bismuth stannate (space group #227), neutral oxygen vacancy by ML-r2SCAN → vacancy-induced change in total magnetic moment -0.002 Bohr magnetons